Estimated by a model fitted to DFT

{"formula": "Al(111)/FePd(101) interface", "xc": "surrogate r²SCAN+rVV10", "work of separation W_sep [J/m^2]": 3.32}
{"formula": "RuAl(100)/BeS(100) interface", "xc": "surrogate r²SCAN+rVV10", "remark": "this method failed a lab check: work of separation", "work of separation W_sep [J/m^2]": 2.66}